Quick answer: Nd5As2O10Br (space group C2/m) has a room-temperature ML-estimated linear expansion coefficient of 7.3 10⁻⁶/K.

The ML-estimated coefficient of thermal expansion of ZnSiF6 (R-3) is close to 22.6 10⁻⁶/K.

> what's the room-temperature ML-estimated linear thermal expansivity of LiNb0.51Ta0.49S3?
15.5 ppm/K